KBr(100) (Fm-3m)/Ba4As2O(101) (I4/mmm) interface
functional: ML-r2SCAN+rVV10
remark: this method failed a lab check
separation work: 0.4 J/m2

BaSe(100) (Fm-3m)/RbPrSe2(0001) (R-3m) interface
functional: ML-r2SCAN+rVV10
remark: this method failed a lab check
separation work: 0.2 J/m2

NiSi(111) (Pnma)/Cu3TaS4(100) (P-43m) interface
functional: ML-r2SCAN+rVV10
remark: this method failed a lab check
separation work: 1.2 J/m2

ZrSi2(010) (Cmcm)/Mg2NF(001) (I4_1/amd) interface
functional: ML-r2SCAN+rVV10
remark: this method failed a lab check
separation work: 1.4 J/m2

Pm-3m ScAl3(100) on R3m InGaZnO4(11-20)
functional: ML-r2SCAN+rVV10
remark: this method failed a lab check
separation work: 2.2 J/m2

BaSrTi2O6(110) (I4mm) [perovskite (100)]/InGaAs2(001) (P-4m2) [zincblende (100)] interface
functional: ML-r2SCAN+rVV10
remark: this method failed a lab check
separation work: 1.2 J/m2

MgTiO3(01-12) (R-3)/PbSe(100) (Fm-3m) interface
functional: ML-r2SCAN+rVV10
remark: this method failed a lab check
separation work: 0.6 J/m2

PrMg2(110) (Fd-3m)/Mo(100) (Im-3m) interface
functional: ML-r2SCAN+rVV10
remark: this method failed a lab check
separation work: 3.0 J/m2

MoSe2(0001) (P6_3/mmc)/MgF2(100) (P4_2/mnm) interface, coincidence cell 2
functional: ML-r2SCAN+rVV10
remark: this method failed a lab check
separation work: 0.2 J/m2

MoC(10-10) (P-6m2)/MoTe2(0001) (P6_3/mmc) interface
functional: ML-r2SCAN+rVV10
remark: this method failed a lab check
separation work: 0.5 J/m2

La2Si2O7(001) (P2_1/c)/PrB6(111) (Pm-3m) interface
functional: ML-r2SCAN+rVV10
remark: this method failed a lab check
separation work: 1.1 J/m2

ScAl3(100) (Pm-3m)/Ba2OTe(001) (P4/nmm) interface
functional: ML-r2SCAN+rVV10
remark: this method failed a lab check
separation work: 0.6 J/m2

CsAgO(110) (I4/m)/InSe(0001) (P6_3/mmc) interface
functional: ML-r2SCAN+rVV10
remark: this method failed a lab check
separation work: 0.2 J/m2

SrGeTeO6(11-20) (P312)/ZnGa2O4(100) (Fd-3m) interface
functional: ML-r2SCAN+rVV10
remark: this method failed a lab check
separation work: 2.5 J/m2

LaCuOS(101) (P4/nmm)/NaDyO2(0001) (R-3m) interface
functional: ML-r2SCAN+rVV10
remark: this method failed a lab check
separation work: 0.9 J/m2

P4/mmm NbRu(110) on P42/mnm TaO2(100)
functional: ML-r2SCAN+rVV10
remark: this method failed a lab check
separation work: 2.8 J/m2